# Values estimated by a neural network for possibly hypothetical materials (not simulated directly)

- As47Sb20Mg7Te26 glass: ML-r2SCAN+rVV10 (remark: a learned potential made the glass) formation energy E_f 0.0 eV per atom
- Ge29S57Te14 glass: ML-r2SCAN+rVV10 (remark: a learned potential made the glass) formation energy E_f -0.2 eV per atom
- Sb18S21Te44Se17 glass: ML-r2SCAN+rVV10 (remark: a learned potential made the glass) formation energy E_f 0.0 eV per atom
- 38.8B2O3–26.4K2O–34.7SiO2 glass (mol%): ML-r2SCAN+rVV10 (remark: a learned potential made the glass) formation energy E_f -2.6 eV per atom
- amorphous Ir52Zr18Ga17W13 oxide: ML-r2SCAN+rVV10 (remark: a learned potential made the glass) formation energy E_f -2.1 eV per atom
- Si6Ge11Se47Te36 glass: ML-r2SCAN+rVV10 (remark: a learned potential made the glass) formation energy E_f -0.1 eV per atom
- Si42C40H18 glass (1.769 g/cm3): ML-r2SCAN+rVV10 (remark: a learned potential made the glass) formation energy E_f 0.2 eV per atom
- amorphous Fe43B20Co28Ta9: ML-r2SCAN (remark: a learned potential made the glass) formation energy E_f 0.0 eV per atom